(103) Ca₄GeP surface (space group P4/mmm) by ML-r2SCAN+rVV10 → surface energy 0.67 J/m²
ErPt3 on β-Ga2O3(001) by ML-r²SCAN → interface energy 0.42 J/m²
ReNbBiO₆ (space group R3) by ML-r²SCAN → electron effective mass 1.63 electron masses
Ir (111) on a corundum-structured In₂O₃ (112̄0) substrate by ML-r2SCAN+rVV10 with HSE06 band edges → electron barrier -0.07 eV
V₄UCa₂K₂O₁₆ (space group Cmcm) by ML-HSE06 → estimated band gap 4.06 eV
LuScO3 (space group P63/mmc) by ML-r²SCAN → electron effective mass 0.94 electron masses
InP/In₀.₂₅Al₀.₇₅As₀.₅Sb₀.₅ heterojunction, (001) orientation, at the in-plane lattice constant of InP by ML-HSE06 with spin–orbit coupling (remark: this method failed a lab check) → hole barrier from the first layer into the second -0.63 eV
Y2Ce4O11 (space group P21/c) by ML-HSE06 → estimated band gap 3.55 eV
NiNaB₃O₇ (space group Cmme) by ML-r2SCAN+U → estimated band gap 0.68 eV
Ag2GaAlO4 (space group P-3m1), F on Ga's site by ML-HSE06 (remark: further charges may be stable) → transition level above valence band (+1/0) 0.59 eV
glassy In₀.₄₆Zn₀.₃₄Hf₀.₁₄Sn₀.₀₆O₁.₄₃ by ML-r2SCAN+rVV10 (remark: a learned potential made the glass) → Young's modulus 110 GPa
V2Cu2Te (space group P2/c), (011) surface by ML-r²SCAN → surface energy 0.79 J/m²